# Machine-learning estimates (not calculations)

Formula; Space group; System; Theory; Remark; Result
SrNiO2; Cmcm; -; ML-r2SCAN+U; -; mean linear thermal expansion at 300 K 11.6 ppm/K
Pm-3n niobium-germanium(100) on top of Fdd2 platinum tetrafluoride (100); -; -; ML-r2SCAN+rVV10; this method failed a lab check; work of separation 5.54 J/m²
CaTi3MnGeO12; C2/m; -; ML-r2SCAN+U; -; formation energy -2.68 eV/atom
Y2Pt4ZnSi3; P-4m2; -; ML-DFT-r2SCAN; -; bulk modulus 160 GPa
Cs3HIBr; P21/m; -; ML-r2SCAN+rVV10; -; formation energy -1.35 eV/atom
glassy aluminum-arsenic-sulfur (13 at.% Al, 26 at.% As and 61 at.% S); -; -; ML-r2SCAN+rVV10; a learned potential made the glass; Young's modulus 20.3 GPa
melt-quenched amorphous copper-hafnium-nickel-boron (38 at.% Cu, 25 at.% Hf, 16 at.% Ni and 21 at.% B); -; -; ML-DFT-r2SCAN; a learned potential made the glass; density 10.60 g/cm³
Sb(0001) on PdCoO2(01−12) (delafossite structure); -; -; ML-r2SCAN+rVV10; this method failed a lab check; work of separation 0.84 J/m²
Y24Al7ReO48; P1; -; ML-DFT-r2SCAN; -; electronic permittivity 3.90
SrCu2O2; C2/m; (100) face; ML-r2SCAN+U; -; ionization potential 3.98 eV
FeGePdPt; I-4m2; -; ML-DFT-r2SCAN; -; plasma frequency 5.00 eV
Hf2TeS6; C2/m; S-site N (N_S), in the growth environment that most promotes this defect; ML-r2SCAN+rVV10 with HSE06 band edges; further charges may be stable; formation energy with Fermi level in mid gap 1.71 eV
Fm-3m aluminum(100) contact on P-3m1 Cs2PtC2(10-10), fit 2; -; -; ML-r2SCAN+rVV10 with HSE06 band edges; this method failed a lab check; electron barrier 1.55 eV
Ca4SnO5; P-3m1; -; ML-DFT-r2SCAN; -; static dielectric constant 27.4
Ca3Zn4Sn2; P-62m; -; ML-DFT-r2SCAN; -; estimated band gap 0.00 eV
Mg3Sc2WN6; C2; -; ML-DFT-r2SCAN; -; formation energy -1.37 eV/atom